Q: What does ML-r2SCAN with spin–orbit coupling give for Br1 O3 Sm1 Ti1 (C2/m)?
A: The valence-band spin-splitting strength αv is 0.000 eV Å.

Task: estimate the ML-r²SCAN result for Ge3 Mn2 Ru1 (Cmmm).
Answer: d ln μ/d ln V of the magnetic moment μ 1.1

Task: estimate the ML-r2SCAN+rVV10 shifted to the HSE06 gap result for Br8 K6 Mg1 (Fm3̄m).
Answer: estimated offset of the absorption onset above the band gap 0.02 eV

Task: estimate the ML-r2SCAN+rVV10 shifted to the HSE06 gap result for Ag2 Cs3 K1 Sb2 (Pm).
Answer: ideal solar conversion efficiency of a 0.5 micron thick PV cell without phonon-assisted absorption 20 %

Q: What does ML-r²SCAN give for BaV4N4 (I4/m)?
A: The mass density is 6.0 g/cc.

Task: estimate the ML-r²SCAN result for Au3 La4 Pt1 (Pmm2).
Answer: reflectance at a wavelength of 450 nm 37 %

Q: What does ML-r²SCAN give for Cu6 Ga8 Os3 Pt3 Si4 (Amm2)?
A: The shear sound velocity is 2.6 km/s.

Task: estimate the ML-r²SCAN result for Ag3 Y4 Zn1 (P4/mmm).
Answer: speed of longitudinal sound waves 4.2 km/s

Task: estimate the ML-r²SCAN result for Al4 Hf6 N14 Os1 W5 (P2).
Answer: tensile modulus 447 GPa

Q: What does ML-r²SCAN give for Ho1 Na1 O6 Ti2 (P2₁/m)?
A: The mass density is 5.7 g/cc.

Task: estimate the ML-r2SCAN+rVV10 with HSE06 band edges result for P42/mcm AgTaF6(001) on Pnma TcP3(100).
Answer: conduction band offset Ec(AgTaF₆) − Ec(TcP₃) 2.1 eV

Task: estimate the ML-r²SCAN result for Ta4 Ti1 W1 (C2/m).
Answer: volume-specific absorption cross-section σ_abs/V of a small sphere in H₂O (700–1350 nm) 4.7 μm²/μm³

Task: estimate the ML-r2SCAN+rVV10 result for I3 Na1 (R3̄m).
Answer: ab-plane effective electron mass 2.4 m₀

Task: estimate the ML-r²SCAN result for Ag2CdSnS4 (Pna21) (at 300 K).
Answer: phonon thermal conductivity parallel to c 0.6 W/mK

Task: estimate the ML-r²SCAN result for Au2 Mg3 Zn1 (Cmmm).
Answer: mean sound speed 2.1 km/s

Q: What does ML-r²SCAN give for Fe1 S2 Se2 (P3)?
A: The stiffness matrix element C13 is 12 GPa.

Task: estimate the ML-r²SCAN result for Mg5 Pd1 (Pmmn).
Answer: interband ε2 at 1.25 eV 26

Q: What does ML-r²SCAN give for Mn1 Os2 Te6 (C2/m)?
A: The spin-orbit-corrected cohesive energy E_coh is 3.5 eV atom⁻¹.

Task: estimate the ML-r²SCAN result for Al1 Cu2 Ir1 Sc4 (P6₃/mcm).
Answer: interband ε2 at 5 eV 9

Q: What does ML-r²SCAN give for YRhAl (Pnma)?
A: The L* is 78.

Q: What does ML-r²SCAN give for Ag1 Bi1 Ga4 Sb1 Ti1 (P3̄1m)?
A: The E_coh per atom is 3.1 eV atom⁻¹.

Task: estimate the ML-r2SCAN+rVV10 with HSE06 band edges result for Fm-3m VH2(110) on I4/mcm TlInTe2(211) (remark: this method failed a lab check).
Answer: hole injection barrier 0.7 eV

Q: What does ML-r2SCAN+rVV10 give for Na1 Te3 (P2₁/m)?
A: The reflectance at a wavelength of 450 nm is 55 %.

Q: What does ML-r2SCAN with spin–orbit coupling give for MgSnAsP (Cc)?
A: The SOC-induced valence-band spin splitting is 0.3 meV.

Task: estimate the ML-r²SCAN result for Mn1 Si1 Zr2 (Amm2).
Answer: interband ε2 at 1.25 eV 30

Task: estimate the ML-r²SCAN result for Y4Rh2Au5 (P2/m).
Answer: L* 77

Task: estimate the ML-r2SCAN+rVV10 result for Cu3 Sc5 Te10 (Cm).
Answer: E_coh per atom 4.2 eV atom⁻¹

Task: estimate the ML-r²SCAN result for Ga1 Hf2 Nb1 (P4/mmm).
Answer: mass density 11 g/cc

Task: estimate the ML-r²SCAN result for Be2 C1 Fe2 Th2 (C2/m).
Answer: universal anisotropy index (5G_V/GR + KV/KR − 6) 1.0

Q: What does ML-r2SCAN with spin–orbit coupling give for C₁₃H₈ClNO₃ (P1̄)?
A: The spin-splitting strength α in the conduction band is 0.000 eV Å.

Task: estimate the ML-r²SCAN result for Al17 Co3 Cr12 Tb4 (P3) (remark: probably metallic, and in good metals electrons carry most of the heat).
Answer: minimum phonon thermal conductivity 1.1 W/mK

Task: estimate the ML-r²SCAN result for Zn12Sn (I4/mmm).
Answer: spin-orbit-corrected cohesive energy E_coh 1.7 eV atom⁻¹